P5Au3N10O42 (P1) | ML-r2SCAN+rVV10 | heat of formation: -0.8 eV per atom
BaSr2Si3O9 (P-1), Sr vacancy | ML-HSE (remark: further charges may be stable) | trap level Et − Ev (0/-): 0.9 eV
CsAgCl2(13-1) (C2/c) | ML-r2SCAN+rVV10 | surface energy σ: 0.3 J m⁻²
PbGa2(AsO4)2(OH)2(20-1) (C2/m), from the bulk band edges | ML-HSE | ionization energy: 8.5 eV
monolayer WS2 on Zr(0001) | ML-r2SCAN+rVV10 with HSE06 band edges (remark: this method failed a lab check) | Schottky barrier height for electrons: 0.8 eV
FeP4 (P2_1/c), germanium on the phosphorus site | ML-DD-RSH-CAM (remark: further charges may be stable) | trap level Et − Ev (0/-): 0.8 eV
Cu5Sb4S5 (Imm2) | ML-r²SCAN | heat of formation: -0.2 eV per atom
In0.4375Al0.1875Ga0.375P/Hg0.125Zn0.5Cd0.375S, strained to GaAs (001) | ML-HSE06 + spin-orbit coupling (remark: this method failed a lab check) | valence band step from Hg0.125Zn0.5Cd0.375S to In0.4375Al0.1875Ga0.375P: 0.8 eV
Sr3Mn on ZrO2 | ML-r²SCAN (remark: a learned potential made the glass; this method failed a lab check) | gate electrode EWF: 3.5 eV
BiS2 (C2/m), (010) surface, from the bulk band edges | ML-r2SCAN+rVV10 | ionization energy: 5.4 eV
VRhB3(110) (Cmcm) | ML-RPBE | adsorption energy of atomic carbon at the GGA-RPBE level: 2.1 eV
Ta2O5(111) (C2/c), from the bulk band edges | ML-HSE | ionization energy: 8.4 eV
ZnS (R3m), aluminum on the zinc site | ML-DD-RSH-CAM (remark: further charges may be stable) | trap level Et − Ev (+/0): 4.2 eV
Ti2Te3 (C2/c) | ML-rev-vdW-DF2 | predicted bandgap: 0.0 eV
Zr3Sn25 (R-3m) | ML-r²SCAN | bulk modulus B0: 52 GPa
SrIn(BO3)F2 (P6_3/m), neutral boron vacancy defect, B-rich | ML-r²SCAN | ΔEf: 10.0 eV
glassy Ge25Si15Sb19Se41 | ML-HSE (remark: a learned potential made the glass) | predicted electronic gap not counting tail states: 1.7 eV
LiEr2AgCl8 (C2/m) | ML-HSE (remark: 4f levels left out) | predicted bandgap: 4.9 eV
monolayer SnO/Ni(111) | ML-r2SCAN+rVV10 | rigid work of separation: 1.8 J m⁻²
Co2FeZr(110) (Fm-3m) | ML-RPBE | adsorption energy of atomic nitrogen at the GGA-RPBE level: -1.4 eV
LaIr (Cmcm) | ML-r²SCAN | shear modulus of elasticity: 24 GPa
PbTiO3/SrZrO3, strained to KTaO3 (001) | an ML model of a dielectric-dependent hybrid + spin-orbit coupling (remark: this method failed a lab check) | conduction band step from PbTiO3 to SrZrO3: 2.0 eV
Mg3ScN3 (I212121) | ML-r²SCAN | clamped-ion permittivity ε∞ computed with the r2SCAN functional: 5.8
1T'-MoTe2(001) on top of TiSi2(010) [Cmcm], coincidence cell 3 | ML-r2SCAN+rVV10 (remark: this method failed a lab check) | work of separation W_sep: 1.3 J m⁻²